Surrogate-model predictions

With ML-predicted r²SCAN+rVV10, we obtain for cubic ZnS(100) grown on tetragonal Cu2CdSnS4(001) an ideal work of separation of 1.26 J m⁻².
With ML-predicted r²SCAN+rVV10, we obtain for cubic LiBr(100) grown on rhombohedral RbHoS2(11-20) an ideal work of separation of 0.39 J m⁻².
Calculations on cubic Li2Se(111) grown on hexagonal Al5C3N(0001) with ML-predicted r²SCAN+rVV10 yield an ideal work of separation of 0.42 J m⁻².
Calculations on Pm-3n Nb3Sn(100) on P-3m1 Ag2BaS2(0001) with ML-predicted r²SCAN+rVV10 (remark: this method failed a lab check: work of separation) yield an ideal work of separation of 2.07 J m⁻².